These calculated values have been blurred a little, so none is exact

According to approximate HSE06, a La_Ca substitution next to a Na_Ca substitution in α-CaF2 (remark: the host may rearrange around La_Ca–Na_Ca(-2); the host may rearrange around La_Ca(-2); some electrons of La_Ca(-2) may be the host's own; a lower state of La_Ca(-2) may be missing) has a binding energy at E_F = the conduction band's bottom of -0.49 eV.
According to approximate HSE06, the Cl_C-Mg_Si pair in 4H-SiC has a binding energy (positive if they attract) (Cl_C(+3) + Mg_Si(-2) → Cl_C–Mg_Si(+1)) of 3.99 eV.
According to approximate HSE06, the nearest-neighbour pair of Ga occupying one Zr site and the Ti-on-Zr substitution in monoclinic ZrO2 has an energy gain upon Ga_Zr(-1) + Ti_Zr(-2) → Ga_Zr–Ti_Zr(-3) of -0.55 eV.
At the approximate HSE06 level, Si occupying one Hf site and the F-on-O substitution side by side in monoclinic HfO2 shows a neutral binding energy of 1.32 eV.
According to approximate HSE06, lanthanum replacing a zirconium atom next to titanium replacing a hafnium atom in Hf0.5Zr0.5O2 in hafnia's polar orthorhombic form, with Hf and Zr in alternate (001) planes (remark: the host may rearrange around La_Zr–Ti_Hf(+1)) has a binding energy for La_Zr(0) + Ti_Hf(+1) → La_Zr–Ti_Hf(+1) of 0.26 eV.
According to approximate HSE06, In on Ga's site next to In on Ga's site in α-GaN has a binding energy (positive if they attract) (Fermi level at the valence band's top) of -0.26 eV.
At the approximate HSE06 level, Y substituting for La beside Sr in place of one La atom in hexagonal La2O3 (remark: the host may rearrange around Sr_La–Y_La(+1)) shows a binding energy for Sr_La(0) + Y_La(+1) → Sr_La–Y_La(+1) of 0.04 eV.
According to approximate HSE06, the nearest-neighbour pair of a single C atom replacing As and the Be_Ga substitutional defect in zinc-blende GaAs has a binding energy (positive if they attract) (Be_Ga(-1) + C_As(-1) → Be_Ga–C_As(-2)) of -0.74 eV.